This document contains no calculations or measurements, only machine-learned estimates of what each named method would give. Some random noise has been added.

We report the estimated DFT-r2SCAN relaxed work of separation (impurity left on the energetically preferred surface) for silver (001) in contact with ditantalum boride (101) across an interface containing C at a coverage of 3/4 ML (remark: not checked against measurements) as about 1.1 J/m².
The estimated r2SCAN+rVV10 data give the work of separation after relaxation for the interface between indium (101) and lithium niobate (11-20) containing 4.9 Mn atoms per square nanometre (remark: this method failed a lab check: a work of adhesion's change between two substrates) as about 0.3 J/m².
Modelling the interface between niobium (110) and N-terminated ditantalum nitride (-12-11) containing 7.8e14 Ti atoms per square centimetre (remark: not checked against measurements) with estimated DFT-r2SCAN, one finds that the work of separation (relaxed, with the impurity staying on whichever surface gives the lower energy) is about 3.49 J/m².
This section concerns the gold (001)-on-iridium oxide (110) interface carrying S impurities at 8.8e14 cm⁻² (remark: this method has passed no lab check, and failed one on pairs that react), whose work of adhesion (energy per area to part the interface into relaxed surfaces, leaving the impurity where the energy is lower) in estimated r2SCAN+rVV10 is 1.0 J/m².
With exchange and correlation described by estimated r2SCAN+rVV10, the relaxed work of separation (impurity left on the energetically preferred surface) for the gold (111)/B-terminated titanium diboride (0001) stack with 7.2e14 Mg atoms per square centimetre between the layers (remark: this method has passed no lab check, and failed one on pairs that react) is 2.9 J/m².
Our estimated DFT-r2SCAN estimate of the film-substrate work of separation (including relaxation, with the impurity remaining on the surface where it is more stable) for the cadmium (0001)/yttrium tantalate (-111) interface with 1/4 ML of H (remark: not checked against measurements) is 0.09 J/m².
Applied to potassium (110) on titanium monosilicide (001) with O at a coverage of 0.57 ML trapped beneath the film (remark: not checked against measurements), estimated DFT-r2SCAN gives the impurity-modified work of separation as 0.8 J/m².
Estimated r2SCAN+rVV10 | the ruthenium aluminide (110)-on-strontium hafnate (001) interface carrying S impurities at 9.6e14 cm⁻² (remark: this method failed a lab check: a work of adhesion's change between two substrates) | impurity-modified work of separation | about 0.6 J/m²
The relaxed separation work (lower of the values for leaving the impurity on the film or on the substrate) for the interface between copper (111) and B-terminated tantalum diboride (0001) containing 1.2e15 atoms/cm² of H (remark: not checked against measurements), according to estimated DFT-r2SCAN, is 0.47 J/m².
Density functional theory with estimated r2SCAN+rVV10 puts the work of separation (relaxed separated slabs minus the joined interface, per unit area, with the impurity on its preferred side) for a film of iron (110) on titanium nitride (001) with 11.2 atoms/nm² of N at the interface (remark: this method has passed no lab check, and failed one on pairs that react) at 1.5 J/m².
In this work, the work of separation after relaxation for cobalt monosilicide (110) coated with molybdenum (110), with an amount of S equivalent to 0.58 ML at the boundary (remark: not checked against measurements) at the estimated DFT-r2SCAN level is 0.26 J/m².
In the case of an interface holding 3.9 C atoms per square nanometre between bismuth (0001) and vanadium carbide (001) (remark: not checked against measurements), the impurity-modified work of separation from estimated DFT-r2SCAN is about 0.0 J/m².
Evaluating the relaxed separation work for the nickel monoaluminide (110)/tungsten monoboride (112) stack with C impurities at 1.0e15 cm⁻² between the layers (remark: not checked against measurements) with estimated DFT-r2SCAN gives about 2.1 J/m².
The estimated DFT-r2SCAN value of the work of separation (relaxed separated slabs minus the joined interface, per unit area, with the impurity on its preferred side) for aluminum nitride (10-10) covered first with 4.9e14 F atoms per square centimetre and then with nickel (111) (remark: not checked against measurements) is 1.5 J/m².
Note that the estimated DFT-r2SCAN relaxed adhesion energy (work per area to split the interface, minimized over which surface keeps the impurity) for an interface holding P at 1.44 monolayer coverage between thallium (0001) and lithium metasilicate (100) (remark: not checked against measurements) is 0.1 J/m².
For the chromium (110)/tantalum hemicarbide (01-12) interface after the addition of F at a dose of 7.4e14 cm^-2 (remark: not checked against measurements), estimated DFT-r2SCAN gives the work of adhesion (energy per area to part the interface into relaxed surfaces, leaving the impurity where the energy is lower) as 1.6 J/m².
The estimated DFT-r2SCAN value of the work of separation after relaxation for the rhodium (111)-on-iridium oxide (101) interface carrying H at a coverage of 0.47 ML (remark: not checked against measurements) is 1.71 J/m².
